Estimated by a model fitted to DFT

formula  space group  case  theory  result
Ga2O3  -  Re interstitial in the +3 charge state, β-phase  surrogate HSE06  migration barrier 1.42 eV
GaP  F-43m  +2 state of O on the P site paired with a P vacancy, zinc-blende  ML-predicted r2SCAN  rate-limiting migration barrier 2.59 eV
litharge-type SnO  -  Si interstitial, q = 0  ML-estimated r2SCAN  energy barrier for diffusion (excluding formation) 0.91 eV
4H-SiC  -  0 state of Bi(Si) diffusing via V(Si)  ML-estimated r2SCAN  migration barrier 5.28 eV
rock-salt ZrN  -  Al_N bound to a nearest-neighbour N vacancy  ML-predicted r2SCAN  migration barrier 4.46 eV
MgO  -  Na on interstitial sites in charge state +1, rock-salt  surrogate r2SCAN  energy barrier for diffusion (excluding formation) 1.09 eV
C  -  Zn on interstitial sites, q = 0, diamond-cubic  ML-predicted HSE06  migration enthalpy 2.17 eV
HfSiO4  I41/amd  I migration by the interstitial mechanism, zircon-type, charge +3  ML-r2SCAN  activation energy for migration 1.41 eV
β-Si3N4  -  interstitial Zn atoms in charge state +2  estimated HSE06  migration enthalpy 0.06 eV
rutile TiO2  -  Fe on interstitial sites in charge state 0  surrogate HSE06  migration barrier 0.77 eV
InP  -  C on the P site paired with a P vacancy with charge +2, zinc-blende  ML-predicted HSE06  hopping barrier for long-range diffusion 2.23 eV
ZnTe  F-43m  Zr_Zn-V_Zn pair in charge state -2, zinc-blende  surrogate r2SCAN  activation energy for migration 1.57 eV
Ge  -  Sb_Ge bound to a nearest-neighbour Ge vacancy, q = -2, diamond-cubic  surrogate HSE06  hopping barrier for long-range diffusion 0.89 eV